Output of a DFT surrogate for possibly hypothetical materials.

Calculations on amorphous 58.5ZnO·24.6SiO2·14.4MgO·2.6La2O3 with ML-r2SCAN+rVV10 (remark: a learned potential made the glass) yield an E-modulus of 89 GPa.
Calculations on O2SeY2 [Immm, No. 71] with ML-HSE06 yield a predicted band gap Eg of 3.66 eV.
With ML-r²SCAN, we obtain for a dilute Ga solute in Rh [Fm-3m] an enthalpy of solution from the pure element of -1.23 eV.
With ML-r2SCAN+rVV10, we obtain for NaSrScF6 [P-31c] an enthalpy of formation of -3.92 eV atom⁻¹.
Calculations on the a-Ca0.9Ti0.1S1.1–monolayer WS2 interface with ML-r2SCAN with hybrid band edges (remark: a learned potential made the glass; this method failed a lab check) yield a CBO (Ca0.9Ti0.1S1.1 relative to WS2) of 2.05 eV.
With ML-HSE06 + spin-orbit coupling, we obtain for the interface of InGaAs (In content 87.5%) with AlAsSb (Sb content 87.5%) on a (001) GaSb substrate (remark: this method failed a lab check) a conduction band offset of AlAs0.125Sb0.875 with respect to In0.875Ga0.125As of 1.36 eV.
With ML-r²SCAN, we obtain for a (201)-oriented LiLuO8W2 surface [P2/c, No. 13] an ionisation energy of 7.88 eV.
Calculations on a Cu-on-Y antisite (CuY) in CuNSY [P2_1/c, No. 14] (under the most favorable growth conditions for the defect) with ML-r2SCAN with HSE06 band edges (remark: further charges may be stable) yield a defect formation energy E^f for a mid-gap Fermi level of 2.51 eV.
Calculations on the (10-10) surface of NaH [P63mc] (from the bulk band edges) with ML-HSE06 yield an ionisation energy of 4.78 eV.
With ML-r2SCAN with HSE06 band edges, we obtain for a Se atom occupying a P lattice site (SeP) in BaP10 [Cmc2_1, No. 36] (remark: further charges may be stable) a transition level ε(0/1-) measured from the VBM of 1.39 eV.
Calculations on Se8TlV5 [Cm, No. 8] with ML-r²SCAN yield a modulus of elasticity in shear of 32.6 GPa.
With ML-r2SCAN+rVV10, we obtain for K2GeO3 [Cmc21] a hole effective mass mh* of 7.2 m₀.
Calculations on Ag4Ba3Pd2 [C2/m, No. 12] with ML-r²SCAN yield a modulus of elasticity in shear of 16.4 GPa.
Calculations on Mg5NbAl7O17 [P-1] with ML-r²SCAN yield a hole effective mass mh* of 14.2 m₀.
Calculations on CrO8SZr [P1, No. 1] with ML-r²SCAN yield a me* of 5.9 m₀.
With ML-r2SCAN with HSE06 band edges, we obtain for an O vacancy (Vac_O) in Bi2O13V4 [C2/c, No. 15] (under the most favorable growth conditions for the defect) (remark: further charges may be stable) a defect formation energy E^f for a mid-gap Fermi level of -0.16 eV.
Calculations on GeMnPt5 [P4/mmm, No. 123] with ML-r²SCAN yield a predicted band gap Eg of 0.00 eV.
Calculations on amorphous Ge12Te57Se31 with ML-r2SCAN+rVV10 (remark: a learned potential made the glass) yield an E-modulus of 17.3 GPa.
With ML-r²SCAN, we obtain for Cs2F7TlZn2 [I4/mmm, No. 139] a hole effective mass mh* of 2.05 m₀.
Calculations on CCr6Pt2 [Fm-3m, No. 225] with ML-r²SCAN yield a modulus of elasticity in shear of 97 GPa.
With ML-r2SCAN+rVV10 with HSE06 band edges, we obtain for a Bi atom occupying a vanadium lattice site (Bi_V) in O5V2 [Pnma, No. 62] (remark: further charges may be stable) a transition level ε(0/1-) measured from the VBM of 2.54 eV.
Calculations on a (0001)-oriented Bi3Sn surface [P6_3/mmc, No. 194] with ML-RPBE yield an Ead of O using RPBE of 0.95 eV.
With ML-r²SCAN, we obtain for a (001)-oriented Co2Cr2La3Rh17Y12 surface [P-42m, No. 111] a surface energy per unit area of 1.31 J m⁻².
Calculations on amorphous Ge32Sb35As13Se20 with ML-r2SCAN with HSE06's shift (remark: a learned potential made the glass; this method failed a lab check) yield a predicted Tauc optical gap of 0.31 eV.
Calculations on Cs2TlF5 [P4/mmm] with ML-HSE06 yield a predicted band gap Eg of 4.93 eV.
With ML-r2SCAN+rVV10, we obtain for LaAgBi [P63/mmc] a modulus of elasticity in shear of 32.8 GPa.
With ML-HSE06, we obtain for Br3Cl3Cs2Ge2 [R-3, No. 148] a predicted band gap Eg of 2.28 eV.
With ML-HSE06, we obtain for La4Ti3O12 [R32] a predicted band gap Eg of 4.38 eV.
Calculations on amorphous Fe42Co39Nb19 with ML-r²SCAN (remark: a learned potential made the glass) yield a gravimetric density of 8.41 g/cm^3.
With ML-HSE06 + spin-orbit coupling, we obtain for the interface of In0.5Al0.5As0.5P0.5 with Si on a (001) GaAs substrate (remark: this method failed a lab check) a conduction band offset of Si with respect to In0.5Al0.5As0.5P0.5 of -0.75 eV.
With an ML model of a dielectric-dependent hybrid + spin-orbit coupling, we obtain for the interface of β-(Al0.375Ga0.625)2O3 with β-AlIn0.5Ga0.5O3 on a (010) β-Al0.5In0.25Ga1.25O3 substrate (remark: this method failed a lab check) a valence band offset of β-Al0.75Ga1.25O3 with respect to β-AlIn0.5Ga0.5O3 of 0.08 eV.
Calculations on Ag2F5Mn [C2/c, No. 15] with ML-r2SCAN+U (remark: without LO-TO splitting) yield a highest optical phonon frequency at Γ of 563 cm⁻¹.